Machine-learning estimates, not calculations

When a complex of a Cu interstitial and an O atom at an interstitial site in alpha-quartz SiO2 is calculated with ML-HSE06, the binding energy (positive if they attract) (Cu_i(+1) + O_i(-1) → Cu_i–O_i(0)) is 2.44 eV.

We ran ML-HSE06 on a complex of Sn replacing a Ce atom and Sn replacing a Ce atom in fluorite CeO2 and found that its binding energy associated with Sn_Ce(0) + Sn_Ce(0) → Sn_Ce–Sn_Ce(0) is 0.19 eV.

When a nearest-neighbor pair of substitutional fluorine on the nitrogen sublattice and a Ba_Ga substitution in wurtzite GaN in P63mc is calculated with ML-HSE06, the charge-conserving binding energy for Ba_Ga(0) + F_N(+2) → Ba_Ga–F_N(+2) is 1.3 eV.

When one Mo atom in place of a host In atom with Mo occupying one In site as its nearest neighbour in bixbyite In2O3 is calculated with ML-predicted HSE06, the binding energy of the complex formed via Mo_In(+1) + Mo_In(+2) → Mo_In–Mo_In(+3) is -0.38 eV.